| Formula | Space group | Functional | K/G |
|---|---|---|---|
| W2Co3In | P-3m1 | ML-r2SCAN | 2.23 |